formula & method & electron injection barrier [eV] \\
\hline
Au(001) bonded to ThO$_2$(110) & ML-r2SCAN+rVV10 with HSE06 band edges & 4.0 \\
Au(111) bonded to SrMoO$_4$(112) & ML-r2SCAN+rVV10 with HSE06 band edges & 1.9 \\
La(001) bonded to NaF(110) & ML-r2SCAN+rVV10 with HSE06 band edges & 1.4 \\
Li(110) on Nb2O5(111) (B-type pentoxide structure) & ML-r2SCAN+rVV10 with HSE06 band edges & 0.2 \\